A fitted model's guesses for real and hypothetical materials (not calculations)

zirconium molybdenum germanide Zr2MoGe2 (P4/mbm, tetragonal)
functional: ML-DFT (r2SCAN)
formation energy: -0.69 eV/atom

ThNI (P4/nmm), Bi on N's site
functional: ML-r2SCAN+rVV10 with HSE06 band edges
remark: further charges may be stable
transition level above valence band (+1/0): 1.85 eV

Sn(100) on Ga2O3(010) (β-gallia structure)
functional: ML-r2SCAN+rVV10
remark: this method failed a lab check
work of separation: 1.17 J/m²

amorphous SiO2/HfO2 stack with an oxide layer whose cations are 75% gadolinium and 25% tin
functional: ML-DFT (r2SCAN)
remark: a learned potential made the glass; this method failed a lab check; the HfO2 is largely crystalline
threshold shift: -0.359 V

interface of β-(AlxGa1−x)2O3 (x = 0.25) with β-Al1.25In0.25Ga0.5O3 grown on β-Al1.25Ga0.75O3(001)
functional: an ML model of a dielectric-dependent hybrid+SOC
remark: this method failed a lab check
hole barrier from the first layer into the second: 0.16 eV

crystalline Hf3TaC4/amorphous HfO2 interface
functional: ML-DFT (r2SCAN)
remark: a learned potential made the glass; this method failed a lab check
effective work function: 4.08 eV

KCr5SiS10 (P-1, triclinic)
functional: ML-hybrid DFT (HSE06)
estimated band gap: 2.31 eV

Sr3Be2Si2Sb4As2 (C2/c, monoclinic), arsenic-site vacancy
functional: ML-DD-RSH-CAM
remark: further charges may be stable
transition level above valence band (0/-1): 0.62 eV

amorphous SiO2/HfO2 stack with an oxide layer whose cations are 50% cerium and 50% vanadium
functional: ML-DFT (r2SCAN)
remark: a learned potential made the glass; this method failed a lab check; the HfO2 is largely crystalline
threshold shift: -0.439 V

monolayer BiOBr on RuAl(110)
functional: ML-r2SCAN+rVV10
unrelaxed work of separation: 0.51 J/m²

Hf6NiSb14Pd (Pnma), (110) surface
functional: ML-DFT (r2SCAN)
work function: 4.50 eV

Ir3Cr/amorphous Al2O3 interface
functional: ML-DFT (r2SCAN)
remark: a learned potential made the glass
unrelaxed work of separation: 1.78 J/m²

I4/mcm Ta2Ni(211) on P3121 GaAsO4(01-12)
functional: ML-r2SCAN+rVV10 with HSE06 band edges
remark: this method failed a lab check
electron barrier: 0.63 eV

barium neodymium copper oxide BaNd4Cu5O12 (P4/m, tetragonal)
functional: ML-DFT (r2SCAN)
remark: 4f levels left out
estimated band gap: 0.56 eV

beryllium cadmium telluride Be2CdTe3 (Cc, monoclinic), cadmium antisite on the beryllium site, optimal growth conditions for forming the defect
functional: ML-r2SCAN+rVV10 with HSE06 band edges
remark: further charges may be stable
formation energy with Fermi level in mid gap: 0.16 eV

interface of InxAl1−xSb (x = 0.3125) with InxGa1−xP (x = 0.8125) grown on InP(001)
functional: ML-HSE06+SOC
remark: this method failed a lab check
electron barrier from the first layer into the second: -0.49 eV

Ca5Ga3 (I4/mcm)
functional: ML-DFT (r2SCAN)
plasma frequency: 2.28 eV

glassy GeTeS (atomic ratio Ge:Te:S = 20:27:53)
functional: ML-r2SCAN+rVV10
remark: a learned potential made the glass
density: 3.62 g/cm³

strontium magnesium zinc fluoride SrMgZnF6 (P-31c, trigonal), chlorine dopant on a fluorine site
functional: ML-hybrid DFT (HSE06)
remark: further charges may be stable
transition level above valence band (+1/0): 1.36 eV

BaC6Te (R3c, rhombohedral)
functional: ML-r2SCAN and PBEsol+U
static dielectric constant: 12.1

Ga2Al2As2O9 (Pbam, orthorhombic), sulfur dopant on an arsenic site, optimal growth conditions for forming the defect
functional: ML-r2SCAN with HSE06 band edges
remark: further charges may be stable
formation energy with Fermi level in mid gap: 1.81 eV

hafnium tin sulfide HfSn2S6 (P-3m1, trigonal)
functional: ML-r2SCAN+rVV10
estimated band gap: 1.19 eV

V(110)/BaO-terminated BaTiO3(001) interface
functional: ML-r2SCAN+rVV10
remark: this method failed a lab check
work of separation: 1.26 J/m²

Zr (P6/mmm, hexagonal), dilute V impurity
functional: ML-DFT (r2SCAN)
heat of solution from its element: 0.61 eV

cubic SrS(100)/rock-salt MgO(100) interface
functional: ML-r2SCAN+rVV10 with HSE06 band edges
valence offset (film less substrate): 1.18 eV

Na(110)/N-terminated Ta2N(0001) interface
functional: ML-r2SCAN+rVV10
remark: this method failed a lab check
work of separation: 1.37 J/m²

W-Rh-Al compound W7Rh4Al5 (Cmcm, orthorhombic)
functional: ML-r2SCAN, quasi-harmonic to first order
mean linear thermal expansion at 300 K by r2SCAN: 6.7 10⁻⁶/K

bilayer V2Pt3
functional: ML-r2SCAN+rVV10
remark: this method failed a lab check
work of separation: 0.426 J/m²

SrHfS3 (Pnma), neutral Sr vacancy, Sr-rich
functional: ML-DFT (r2SCAN)
formation energy: 7.25 eV

Co-Ni-Zn compound Co2Ni4Zn (C2/m, monoclinic)
functional: ML-DFT (r2SCAN)
plasma frequency: 5.71 eV

glassy Si35.1Al5.7O20.1N39.1
functional: ML-r2SCAN+rVV10
remark: a learned potential made the glass
formation energy: -1.66 eV/atom

BaCa2MgSi2O8 (P-3, trigonal), aluminum dopant on a silicon site
functional: ML-r2SCAN with HSE06 band edges
remark: further charges may be stable
transition level above valence band (0/-1): 1.43 eV